Estimates, from a fitted model

For each compound: ML-estimated lattice parameter [Å]; ML-estimated heat of formation [eV/atom]; ML-estimated Young modulus [GPa]; ML-estimated thermal conductivity k [W/(m K)]; ML-estimated bulk modulus K [GPa]
Sn2Ni2Hf (I4/mmm, no. 139) = 4.437 -0.44 130 22.9 130
AlSm7Ge12Co4 (P4/m, no. 83) = 9.76 -0.71 140 2.82 100
Mo2Ni10Y (I4/mmm, no. 139) = 5.437 -0.18 220 17.7 190
Dy3Ga (P42/n) = 7.63 -0.41 69 2.78 54
SrH5BrS3 (P4/nmm, no. 129) = 7.71 -0.79 24 1.16 18
Pt0.8Rh0.2 (Fm-3m, no. 225) = 4.065 0.02 200 55 270
CdNaCO3F (P-6m2, no. 187) = 4.975 -1.90 61 2.14 67
PtAgNiCu (Fm-3m, no. 225) = 3.955 -0.03 150 93 170